## orthorhombic Cu4MnPt5 (space group Pmma)
ML-r2SCAN meta-GGA results
Fermi-level density of states g(E_F) in the presence of SOC: 0.52 per eV per atom

## rhombohedral PtS4Te3Y8 (space group R-3m)
ML-r2SCAN meta-GGA results
Fermi-level density of states g(E_F) in the presence of SOC: 0.35 per eV per atom